| Crystal | Symmetry | Method | Result |
|---|---|---|---|
| Zr<sub>2</sub>AsS | R3m | ML-r²SCAN | cohesive energy including spin-orbit coupling 5.7 eV per atom |
| BiSbTe<sub>3</sub> | Pnma | ML-optB86b-vdW | estimated smallest valence-to-conduction band separation at the same k-point 0.5 eV |